# Surrogate-model predictions (not calculations)

ML-r²SCAN+U and HSE06 run on YFeTeO₆ (space group No. 163) finished: electronic polarisability = 12.9 Å³ per formula unit
ML-r2SCAN run on NbIrSn (space group No. 216) finished: electronic polarisability = 12.5 Å³ per formula unit